ML-r2SCAN, quasi-harmonic to first order predicts that Y<sub>2</sub>Ta<sub>4</sub>Sb<sub>3</sub> in P3m1 has a mean linear thermal expansion at 300 K by r2SCAN of 8 10⁻⁶/K. ML-r2SCAN+rVV10, quasi-harmonic to first order gives CdMg<sub>4</sub>Se<sub>5</sub> in I-4 a mean linear thermal expansion at 300 K by r2SCAN of 5 10⁻⁶/K.